Surrogate-model predictions

ML-estimated HSE06 gives the Cu-on-Ga substitution immediately neighbouring Zn at a site normally held by Ga in β-Ga2O3 an equilibrium binding energy at the host's own trapped hole's level of 0.28 eV.

surrogate HSE06 predicts that a vacant C site as a nearest neighbour of a single Cl interstitial in 3C-SiC has a Fermi-level-dependent binding energy at the conduction band's bottom of 3.1 eV.